formula  symmetry  case  method  result
Br₅Cs₄Na₅O₂OsU  C2/m  at 300 K  ML-r²SCAN+U  lattice thermal conductivity κ_pure of isotopically pure material 0.54 W/(m·K)
C₁₆H₁₄O₂  P2₁  -  ML-r²SCAN  isotopically pure average lattice thermal conductivity at 300 K (r2SCAN, BTE) 1.70 W/(m·K)
S₃SbY  R3m  -  ML-r²SCAN+rVV10  isotopically pure average lattice thermal conductivity at 300 K (r2SCAN, BTE) 2.97 W/(m·K)
BaZn4S5  C2/m  at 300 K  ML-r²SCAN+rVV10  lattice thermal conductivity κ_pure of isotopically pure material 1.66 W/(m·K)
BFeO₃  Ibca  temperature: 300  ML-r²SCAN  isotopically pure average lattice thermal conductivity at 300 K (r2SCAN, BTE) 11.5 W/(m·K)
WSeO6  Pc  temperature: 300  ML-r²SCAN  isotopically pure average lattice thermal conductivity at 300 K (r2SCAN, BTE) 8.9 W/(m·K)
cesium tin phosphide (Cs₅SnP₃)  P2₁/c  temperature: 300  ML-r²SCAN+rVV10  isotopically pure average lattice thermal conductivity at 300 K (r2SCAN, BTE) 0.307 W/(m·K)
Mg₂S₄Si  I4̄2m  -  ML-r²SCAN+rVV10  isotopically pure average lattice thermal conductivity at 300 K (r2SCAN, BTE) 8.4 W/(m·K)
SrAl₂S₄ (strontium thioaluminate)  Pnma  at 300 K  ML-r²SCAN  lattice thermal conductivity κ_pure of isotopically pure material 3.6 W/(m·K)
PdPo₃Pt₂S₃Se₆  Cm  at 300 K  ML-r²SCAN+rVV10  lattice thermal conductivity κ_pure of isotopically pure material 5.1 W/(m·K)
scandium aluminum nitride (ScAlN₂)  Pna2₁  -  ML-r²SCAN  isotopically pure average lattice thermal conductivity at 300 K (r2SCAN, BTE) 38 W/(m·K)
Ca₂Nb₃Nd₃O₁₈Sr₄  P1  temperature: 300  ML-r²SCAN  isotopically pure average lattice thermal conductivity at 300 K (r2SCAN, BTE) 1.73 W/(m·K)